Estimated by a model fitted to DFT

crystal, symmetry, system, theory, result
diamond cubic silicon, Fd3̄m, substitutional vanadium neighboring substitutional F, ML-estimated DFT-HSE06, "Eb (Fermi energy at the conduction band edge, energy cost of separating the pair) 1.79 eV"
cubic yttrium oxide, Ia3̄, Li–Zn defect pair (Liᵢ–Zn(Y)), ML-predicted DFT-HSE06, "Eb (Zn(Y)⁺ + Liᵢ⁺ -> (Zn(Y)–Liᵢ)²⁺, energy cost of separating the pair) 0.4 eV"
romarchite (tin monoxide), -, vacancy–Mg defect pair (V(Sn)–Mg(Sn)), ML-estimated DFT-HSE06, "Eb (Mg(Sn)⁰ + V(Sn)²⁻ -> (Mg(Sn)–V(Sn))²⁻, energy cost of separating the pair) 0.36 eV"
diamond-cubic germanium, -, Ru–P defect pair (Ru(Ge)–P(Ge)), ML-predicted DFT-HSE06, "Eb (P(Ge)⁺ + Ru(Ge)⁰ -> (P(Ge)–Ru(Ge))⁺, energy cost of separating the pair) 0.34 eV"